Estimates, from a fitted model

# ML-estimated volume per atom [Å³ per atom]; ML-estimated heat of formation [eV/atom]; ML-estimated bulk modulus B [GPa]
CsIrAl3: 23.4, -0.49, 52
Ba2Yb6Zn3S14: 22.3, -1.96, 65
SrLi2Pt2O6: 11.71, -1.61, 110
SmNiPO: 15.20, -2.09, 120
monoclinic HoCd4Fe3O10 (Cm, #8): 12.23, -1.83, 160
Ce2BrCN3: 18.36, -1.54, 71
cubic Er2Zr2O7 (Fd-3m, #227): 12.96, -3.84, 170
Mg2Sr2P3: 24.1, -1.13, 52
Nb2CuS6: 19.19, -0.90, 55
SrRbGaS3: 27.4, -1.65, 30
Sr2Sm2Ti2Co2O11: 12.14, -3.05, 150
Ba3Sr3Ga2B6O18: 13.06, -2.97, 71
Ce2Au5Cl21: 28.1, -0.97, 13
Rb2KFeC6N6: 19.40, -0.20, 23
CoI2O5.52Br0.48: 15.66, -0.65, 31
WCs2O2F4: 19.35, -2.78, 21
Ga2Fe: 13.72, -0.16, 120
MnH8P4O2Cl2: 13.97, -0.61, 16
BaPr2Ti3O10: 12.88, -3.52, 130
LaCuAu: 22.0, -0.52, 72
Ge2V3O10: 10.22, -2.27, 150
K4Mo5H4S2O23: 14.30, -1.82, 25
CuH4C5KCoCl: 13.22, -0.17, 22
BaSiH8O4F6: 10.20, -2.15, 28